Surrogate-model predictions

We ran ML-estimated r²SCAN+rVV10 on body-centered tetragonal In (110) on a L12 NbIr3 (110) substrate and found that its ideal work of separation (W_sep) is 3.8 J/m^2.
When I4/mmm VNi3(112) on P6222 NbSi2(0001) is calculated with ML-estimated r²SCAN+rVV10, the ideal work of separation (W_sep) is 5.2 J/m^2.
We ran ML-estimated r²SCAN+rVV10 on the interface between Na (110) and C (0001) (graphite type) (remark: this method failed its lab check) and found that its separation work is 0.4 J/m^2.
When TaN (11-20) [P-62m] on a tetragonal AgInSe2 (110) substrate is calculated with ML-estimated r²SCAN+rVV10 (remark: this method failed a lab check: work of separation), the ideal work of separation (W_sep) is 0.6 J/m^2.
When B2 TbMg (110) on a cubic NbRuSb (110) substrate is calculated with ML-estimated r²SCAN+rVV10 (remark: this method failed a lab check: work of separation), the ideal work of separation (W_sep) is 2.6 J/m^2.
We ran ML-estimated r²SCAN+rVV10 on trigonal SiTe2 (0001) on an orthorhombic Cu3Sn (100) substrate and found that its ideal work of separation (W_sep) is 0.7 J/m^2.
We ran ML-estimated r²SCAN+rVV10 on Pmn21 Ag3AsS4(010) on I222 Ag2BaSnS4(010) and found that its ideal work of separation (W_sep) is 0.4 J/m^2.
When cubic Ti2C (110) on a cubic La (110) substrate is calculated with ML-estimated r²SCAN+rVV10, the ideal work of separation (W_sep) is 3.1 J/m^2.
We ran ML-estimated r²SCAN+rVV10 on Pm-3m YPd3(110) on Fd-3m MgRh2O4(110) (remark: this method failed a lab check: work of separation) and found that its ideal work of separation (W_sep) is 3.8 J/m^2.
We ran ML-estimated r²SCAN+rVV10 on cubic BaMoO3 (100) on an oP10-CrB4 (100) substrate and found that its ideal work of separation (W_sep) is 3.8 J/m^2.
We ran ML-estimated r²SCAN+rVV10 on Ga(010) on TaN(11−20) (ε-TaN structure) (remark: this method has passed no lab check, and failed one on pairs that react) and found that its separation work is 1.4 J/m^2.
When the interface between CuAu (101) and rock salt-structured BaO (001) is calculated with ML-estimated r²SCAN+rVV10 (remark: this method failed a lab check: a work of adhesion's change between two substrates), the separation work is 0.9 J/m^2.
When rhombohedral AgScO2 (0001) on a tetragonal SrHBr (001) substrate is calculated with ML-estimated r²SCAN+rVV10, the ideal work of separation (W_sep) is 0.5 J/m^2.
When bcc Na (100) on a ZrSi2-type HfGe2 (001) substrate is calculated with ML-estimated r²SCAN+rVV10, the ideal work of separation (W_sep) is 1 J/m^2.
When γ′-Cu3Al (100) on a rock-salt InTe (111) substrate is calculated with ML-estimated r²SCAN+rVV10, the ideal work of separation (W_sep) is 1.4 J/m^2.
We ran ML-estimated r²SCAN+rVV10 on Pm-3m PdCu3(111) on P63/mmc Mg(10-10) and found that its ideal work of separation (W_sep) is 2.6 J/m^2.
We ran ML-estimated r²SCAN+rVV10 on R-3m Y2C(10-14) on R-3c LaAlO3(01-12) (remark: this method failed a lab check: work of separation) and found that its ideal work of separation (W_sep) is 1.5 J/m^2.
When I4/mmm Bi2O2Se(112) on P-3m1 ZrS2(0001) is calculated with ML-estimated r²SCAN+rVV10, the ideal work of separation (W_sep) is 0.4 J/m^2.
We ran ML-estimated r²SCAN+rVV10 on the interface between V (110) and orthorhombic perovskite-structured YAlO3 (100) (remark: this method failed a lab check: a work of adhesion's change between two substrates) and found that its separation work is 2.3 J/m^2.
When fcc Co (110) on an orthorhombic Ca2Ge (011) substrate is calculated with ML-estimated r²SCAN+rVV10 (remark: this method failed a lab check: work of separation), the ideal work of separation (W_sep) is 2.1 J/m^2.
We ran ML-estimated r²SCAN+rVV10 on orthorhombic PtGe (011) on a cubic TiN (100) substrate and found that its ideal work of separation (W_sep) is 1.4 J/m^2.
When Pm-3m NdCd(110) on P63/mmc Tb(0001) is calculated with ML-estimated r²SCAN+rVV10, the ideal work of separation (W_sep) is 2.2 J/m^2.
We ran ML-estimated r²SCAN+rVV10 on Pnma PtSi(011) on P63/mmc Ti2AlN(0001) and found that its ideal work of separation (W_sep) is 4.1 J/m^2.
When bcc Mo (100) on a hexagonal TaSi2 (10-10) substrate is calculated with ML-estimated r²SCAN+rVV10, the ideal work of separation (W_sep) is 5 J/m^2.